AlHf$_6$N$_4$ (aluminum hafnium nitride) in R-3m, No. 166 | ML-DFT-r2SCAN | E$_{form}$: -1.4 eV/atom